Surrogate-model predictions

a monoclinic CuAl (001)/cubic NbO (110) junction was studied in ML-r²SCAN+rVV10, where its ideal work of separation equals 2.6 J/m².
a tetragonal MoSi2 (001)/tetragonal CuAl2 (101) junction was studied in ML-r²SCAN+rVV10, where its ideal work of separation equals 2.5 J/m².
a cubic LaRu2 (111)/cubic Cr (100) junction was studied in ML-r²SCAN+rVV10, where its ideal work of separation equals 2.7 J/m².
Within ML-r²SCAN+rVV10, a cubic HfN (100)/cubic NbO (100) junction is found to have an ideal work of separation of 2.5 J/m².
a cubic K2Pt (110)/cubic TaRuSb (110) junction was studied in ML-r²SCAN+rVV10, where its ideal work of separation equals 1.7 J/m².
Within ML-r²SCAN+rVV10, a cubic Ta3Al2C (100)/orthorhombic Ti2Se (100) junction is found to have an ideal work of separation of 3.5 J/m².
a hexagonal Sr (10-10)/cubic LiTl (110) junction was studied in ML-r²SCAN+rVV10, where its ideal work of separation equals 1.1 J/m².
Within ML-r²SCAN+rVV10, a cubic YbHg (111)/rhombohedral CrGeTe3 (0001) junction (remark: this method failed a lab check: work of separation) is found to have an ideal work of separation of 1 J/m².
Within ML-r²SCAN+rVV10, Cmcm TaB(010) on P63/m Nb3S4(10-10) is found to have an ideal work of separation of 3.1 J/m².
a cubic Cr (100)/orthorhombic CuSe2 (001) junction was studied in ML-r²SCAN+rVV10, where its ideal work of separation equals 3.1 J/m².
Within ML-r²SCAN+rVV10, P6/mmm NbAu2(11-20) on I4/mcm Mo5Si3(110) is found to have an ideal work of separation of 3.9 J/m².
Within ML-r²SCAN+rVV10, a tetragonal TaTe4 (100)/orthorhombic Zr3AlN (021) junction is found to have an ideal work of separation of 1.8 J/m².
P21/c TaON(100) on F-43m BAs(110) was studied in ML-r²SCAN+rVV10, where its ideal work of separation equals 1.9 J/m².
Within ML-r²SCAN+rVV10, Pm-3m NbRh3(100) on Pm-3n Nb3Te(100) is found to have an ideal work of separation of 4.6 J/m².
Within ML-r²SCAN+rVV10, a cubic CoAl (110)/tetragonal GdVO4 (100) junction (remark: this method failed a lab check: work of separation) is found to have an ideal work of separation of 1.1 J/m².
a tetragonal ZrSiS (001)/tetragonal Nb5Si3 (100) junction was studied in ML-r²SCAN+rVV10, where its ideal work of separation equals 2.2 J/m².